Machine-learning estimates, not calculations

H_int, q = -1 in GeO2 (rutile) was studied in ML-r2SCAN, where its migration enthalpy equals 0.73 eV.
Within ML-predicted HSE06, W hopping via vacancies in GaN [P63mc] (wurtzite, on Ga's site, paired with a vacancy of Ga, charge 0) is found to have a kinetic barrier to long-range diffusion of 3 eV.
Within surrogate HSE06, the 0 state of mobile interstitial Cr in Si [Fd-3m] (diamond-cubic) is found to have a migration barrier of 1.02 eV.
Lu interstitial, q = +3 in Al2O3 [C2/m] (θ-phase) was studied in ML-HSE06, where its diffusion barrier equals 1.66 eV.